Formula  Theory  Remark  Formation energy per atom (E_form) [eV per atom]
a-Nb0.84C0.06N0.1 (ρ = 2.203 g/cm³)  ML-r2SCAN+rVV10  a learned potential made the glass  -0.07
amorphous Ni67Ba21Ti12 oxide  ML-r2SCAN+rVV10  a learned potential made the glass  -2.09
a-Hf0.08Se0.92  ML-r2SCAN+rVV10  a learned potential made the glass  -0.12
a-C-H-Si-N (28 at.% H, 10 at.% Si and 10 at.% N, balance C, ρ = 2.228 g/cm³)  ML-r2SCAN+rVV10  a learned potential made the glass  0.05
amorphous Si47Y37Ga16 oxide  ML-r2SCAN+rVV10  a learned potential made the glass  -3.16
a-SiBAlLaOxNy (Si:B:Al:La = 36:30:21:13, O:N = 50:50)  ML-r2SCAN+rVV10  a learned potential made the glass  -2.06
a-H-Ge-N-C (34 at.% Ge, 19 at.% N and 10 at.% C, balance H, ρ = 1.624 g/cm³)  ML-r2SCAN+rVV10  a learned potential made the glass  -0.05
amorphous Ge10Te47Se43  ML-r2SCAN+rVV10  a learned potential made the glass  0.02
a-Al0.53Y0.19B0.18Ge0.1O1.55  ML-r2SCAN+rVV10  a learned potential made the glass  -3.07
a-Ge0.34As0.27S0.39  ML-r2SCAN+rVV10  a learned potential made the glass  -0.10
a-K0.52Nb0.27Ge0.11Ga0.1O1.305  ML-r2SCAN+rVV10  a learned potential made the glass  -2.38
amorphous Sn12Se26Te62  ML-r2SCAN+rVV10  a learned potential made the glass  0.02
a-Hf0.76Si0.13Ge0.11O2  ML-r2SCAN+rVV10  a learned potential made the glass  -3.40
a-Hf0.71Sc0.19La0.1O1.855  ML-r2SCAN+rVV10  a learned potential made the glass  -3.77
a-SiGaOxNy (Si:Ga = 94:6, O:N = 95:5)  ML-r2SCAN+rVV10  a learned potential made the glass  -2.80
a-B0.91P0.09O1.59  ML-r2SCAN+rVV10  a learned potential made the glass  -2.52
a-Al0.45B0.26C0.26N0.03 (ρ = 2.071 g/cm³)  ML-r2SCAN+rVV10  a learned potential made the glass  0.14
a-Si0.05Sb0.37Te0.58  ML-r2SCAN+rVV10  a learned potential made the glass  0.01
a-La0.59Bi0.41O1.5  ML-r2SCAN+rVV10  a learned potential made the glass  -2.70
amorphous Ge38Al27Zr27Si8 oxide  ML-r2SCAN+rVV10  a learned potential made the glass  -2.71
a-Hf0.79La0.13Sc0.08O1.895  ML-r2SCAN+rVV10  a learned potential made the glass  -3.77
a-B0.61Li0.19Si0.2O1.41  ML-r2SCAN+rVV10  a learned potential made the glass  -2.63
a-YLaAlOxNy (Y:La:Al = 60:28:12, O:N = 52:48)  ML-r2SCAN+rVV10  a learned potential made the glass  -2.61
a-Hf0.55Ti0.15Al0.15La0.15O1.85  ML-r2SCAN+rVV10  a learned potential made the glass  -3.63